Rough figures, taken from calculations and perturbed at random

According to approximate HSE06, S_O bound to a nearest-neighbour O vacancy [0] in HfO2 (polar orthorhombic) (remark: At the highest saddle the closed shell isn't the lowest electronic state) has a migration energy (along [1 0 0]) of 3.02 eV. At the approximate HSE06 level, one Sb atom in place of a host Si atom with one N atom in place of a host Si atom as its nearest neighbour in diamond cubic Si (Fd-3m) shows a binding energy (positive if they attract) (between neutral defects) of 1.7 eV. At the approximate HSE06 level, the nearest-neighbour pair of C occupying one Si site and a single Si vacancy in 3C-SiC (remark: C_Si–v_Si can rearrange into a lower defect; v_Si can rearrange into a lower defect) shows a binding energy for all-neutral constituents of 0.92 eV. According to approximate r2SCAN, Y substituting Zr and migrating via a Zr vacancy in the -5 charge state in ZrO2 (monoclinic) (remark: The guest and the vacancy have formal charges of one sign, so they may repel, and be kept together only by the definition) has a migration barrier (along [0 0 1]) of 2.5 eV. At the approximate HSE06 level, substitutional Sn on the C site directly beside one Si atom in place of a host C atom in diamond (remark: Si_C–Sn_C(-2) may not be converged) shows an energy released by the reaction Si_C(0) + Sn_C(0) + 2 e⁻ → Si_C–Sn_C(-2) of -2.13 eV. According to approximate HSE06, substitutional F on the N sublattice beside Cd on the Ga site in wurtzite GaN has an energy of the +1/-1 transition below the conduction band bottom of 0.52 eV. According to approximate HSE06, the Sr_Hf-Ti_Hf complex in Hf0.5Zr0.5O2 in hafnia's polar orthorhombic form, with Hf and Zr in alternate (001) planes has a position of the -3/-4 level above the VBM of 5.54 eV. At the approximate HSE06 level, the O interstitial next to the H_i defect in α-Al2O3 shows an association energy for H_i(+1) + O_i(+1) → H_i–O_i(+2) of 0.03 eV.